Learned estimates of DFT results for real and hypothetical materials (not calculations)

ML-r2SCAN+D4 predicts that I1 O5 Ta1 [Cc] has a predicted bandgap energy of 3.22 eV.

ML-r2SCAN+rVV10 gives a neutral Ag vacancy in La3AgSb2Te2 [I212121] (Ag-rich) an E$_{form}$ of 0.34 eV.

ML-r²SCAN predicts that an amorphous SiO$_{2}$/HfO$_{2}$ stack with an oxide layer whose cations are 50% gallium and 50% strontium (remark: a learned potential made the glass; this method failed a lab check; the HfO2 is largely crystalline) has a change in threshold voltage of -0.619 V.

ML-r2SCAN+rVV10 predicts that an Ir(100) contact to single-layer ZrS$_{3}$ has a W$_{ad}$ (unrelaxed) of 3.20 J/m^2.

ML-r²SCAN predicts that CaP2 [P21/c] (remark: without LO-TO splitting) has a highest optical phonon frequency at Γ of 430 cm^-1.

ML-r²SCAN predicts that Ge1 Na1 Se5 Sr5 [Pm] has a predicted bandgap energy of 1.47 eV.

ML-HSE06 gives barium indium niobium oxide (Ba$_{3}$InNb$_{2}$O$_{9}$) [P$\bar{3}$m1] a predicted bandgap energy of 0.00 eV.

ML-r2SCAN, quasi-harmonic to first order predicts that zirconium copper silicide (Zr$_{2}$CuSi$_{3}$) [Pmma] has a mean linear thermal expansion coefficient at 300 K from r2SCAN of 9.1 ppm/K.

ML-HSE06 + spin-orbit coupling gives the GaP$_{1-x}$Sb$_{x}$ (x = 0.625)/CdS$_{1-x}$Se$_{x}$ (x = 0.875) heterojunction, (001) orientation, at the in-plane lattice constant of CdS$_{0.125}$Se$_{0.875}$ (remark: this method failed a lab check) a valence band lineup (first layer measured from the second layer) of 1.30 eV.

ML-HSE06 gives a-La$_{2}$O$_{3}$-SiO$_{2}$-Y$_{2}$O$_{3}$ (molar ratio 30.9:56.1:12.9) (remark: a learned potential made the glass) a predicted band gap including tail states of 5.57 eV.

an ML model of the study of adsorption in HSE06 (starting from r2SCAN's structures) gives the (103) surface of Ca2AgSi [P21/m] a HSE06 adsorption energy of O of -1.99 eV.

ML-GGA-PBEsol predicts that chromium platinum nitride (Cr$_{3}$Pt$_{2}$N$_{2}$) [P$\bar{3}$m1] has a modulus of rigidity of 131 GPa.

ML-r2SCAN+rVV10 predicts that Ca3 S2 Se1 [Immm] (at T = 300 K) has a κ$_{lat}$ without phonon-isotope scattering of 12.2 W/mK.

ML-r²SCAN predicts that yttrium digermanate [P6] has an ion-clamped dielectric constant of 3.40.

ML-r²SCAN predicts that intermetallic IrMg$_{2}$Al$_{3}$ [P4/mmm] has a heat of formation of -0.33 eV/atom.

ML-r²SCAN gives amorphous Si70Sr30 oxynitride with 34% N (remark: a learned potential made the glass) a predicted band gap including tail states of 3.33 eV.